# ML estimates for real and hypothetical materials

[ML-r2SCAN+rVV10 on a learned potential's paths] LiMgGaSe3 [Cm], Li migration by the interstitial mechanism, charge: 1, path: the easiest: diffusion barrier = 0.36 eV
[ML-r2SCAN on a learned potential's paths] Co2Y5Te [I4/mcm], diffusion of interstitial Co, path: the easiest: diffusion barrier = 0.83 eV
[ML-r2SCAN+rVV10 on a learned potential's paths] In5Te6 [C2/m], diffusion of interstitial Te, path: the easiest: diffusion barrier = 0.51 eV
[ML-r2SCAN on a learned potential's paths] Np3ZnRu2 [P4/mmm], Np migration by the vacancy mechanism, path: the easiest: diffusion barrier = 0.98 eV
[ML-HSE06 on a learned potential's paths] Zn4NiSe5 [I-4m2], Zn vacancy migration, ion charge: 2, path: the easiest: diffusion barrier = 1.05 eV
[ML-r2SCAN on a learned potential's paths] barium orthogermanate (Ba2GeO4) [I4/mmm], Ba vacancy migration, ion charge: 2, path: the easiest: diffusion barrier = 1.86 eV
[ML-r2SCAN on a learned potential's paths] AlAg3 [P-4m2], Ag vacancy migration, path: the easiest: diffusion barrier = 0.37 eV
[ML-HSE06 on a learned potential's paths] Zr3HfO8 [P-1], Zr vacancy migration, ion charge: 3, path: the easiest: diffusion barrier = 2.86 eV
[ML-HSE06 on a learned potential's paths] Ba2PaSb3 [C2/m], Ba migration by the interstitial mechanism, charge: 3, path: the easiest: diffusion barrier = 0.65 eV
[ML-r2SCAN on a learned potential's paths] HfScBeLuO6 [P21], O vacancy migration, ion charge: -2, path: the easiest: diffusion barrier = 0.67 eV
[ML-r2SCAN+U on a learned potential's paths] NiZnF4 [P-1], diffusion of interstitial F, ion charge: -1, path: the easiest: diffusion barrier = 0.12 eV
[ML-r2SCAN on a learned potential's paths] Ag3O [Pm-3m], diffusion of interstitial Ag, ion charge: 1, path: the easiest: diffusion barrier = 0.15 eV
[ML-r2SCAN+rVV10 on a learned potential's paths] Y4Sb2AsSe [P2/m], diffusion of interstitial Se, path: the easiest: diffusion barrier = 0.92 eV
[ML-HSE06 on a learned potential's paths] Al2GeSiTe6 [Cm], Te vacancy migration, path: the easiest: diffusion barrier = 1.06 eV
[ML-HSE06 on a learned potential's paths] C6H5BKN3 [P-1], H vacancy migration, ion charge: 3, path: the easiest: diffusion barrier = 0.65 eV
[ML-HSE06 on a learned potential's paths] VGd3O7 [C2221], Gd vacancy migration, ion charge: 3, path: the easiest: diffusion barrier = 2.08 eV